Learned estimates of DFT results (not first-principles results)

When interstitial Li in GdTiVS4O2 (P-1) is calculated with an ML model of the study of a defect (r2SCAN, against HSE06's band edges) (remark: further charges may be stable), the defect formation energy E_f (E_F at midgap, most favorable chemical potentials) is 0.19 eV.
We ran ML-r2SCAN on the monoclinic Pt3Ni7 (11-2) surface (Cm, #8) and found that its γ_surf is 1.89 J/m^2.
We ran ML-HSE06 with spin–orbit coupling on the Ge/Ge heterojunction, strained to Si (001) (remark: this method failed a lab check) and found that its valence band offset (first layer relative to the second layer) is 0.00 eV.
When orthorhombic Rb2ScBeGe2S6 (Cmc21, #36) is calculated with ML-r2SCAN+rVV10, the shear modulus of elasticity is 17.7 GPa.
We ran ML-r2SCAN+rVV10 on melt-quenched amorphous Si0.49K0.43Al0.08O1.32 (remark: a learned potential made the glass) and found that its Young's modulus (Y) is 38.4 GPa.
When a fluorine-on-oxygen substitution in monoclinic Ca2PtSnO6 (P21/c, #14) is calculated with ML-r2SCAN with HSE06 band edges (remark: further charges may be stable), the (+1/0) donor level above the valence band is 1.89 eV.
When LaCoSi (P21/c) is calculated with ML-PBEsol, the bulk modulus is 90 GPa.
We ran ML-r2SCAN+U on monoclinic Sr2MnSeO6 (P21/c, #14) and found that its bulk modulus is 139 GPa.
We ran ML-r2SCAN+rVV10 on a Rh(001) coating on rhenium diboride-structured ReB2(11−20) (remark: this method failed a lab check) and found that its separation work is 5.65 J/m^2.
We ran ML-r2SCAN on Nb solute in Ni at 400 K and found that its segregation free energy at grain boundaries (ΔF_seg) is -0.62 eV.
We ran ML-r2SCAN on an amorphous SiO2/HfO2 stack with an oxide layer whose cations are 75% lead and 25% rubidium (remark: a learned potential made the glass; this method failed a lab check; the HfO2 is largely crystalline) and found that its shift in threshold voltage is -1.283 V.
When Au3Pt on amorphous ZrO2 is calculated with ML-r2SCAN (remark: a learned potential made the glass; this method failed a lab check), the effective workfunction Φ_eff is 4.97 eV.
We ran ML-HSE06 with spin–orbit coupling on the In0.4375Ga0.5625As0.3125P0.6875/InAs1−xPx (x = 0.5625) heterojunction, strained to InP (001) (remark: this method failed a lab check) and found that its valence band offset (In0.4375Ga0.5625As0.3125P0.6875 relative to InAs0.4375P0.5625) is 0.02 eV.
We ran ML-r2SCAN+rVV10 on a Cu(111) coating on orthorhombic perovskite-structured LaInO3(100) (remark: this method failed a lab check) and found that its separation work is 1.37 J/m^2.
We ran ML-r2SCAN on cubic Y3Fe4Si4 (I-43m, #217) and found that its plasma energy ħω_p is 1.25 eV.
When TaN(10-10) [P-62m]/Ba2Ge(100) [Pnma] is calculated with ML-r2SCAN+rVV10 with HSE06 band edges (remark: this method failed a lab check), the n-type barrier height is 0.04 eV.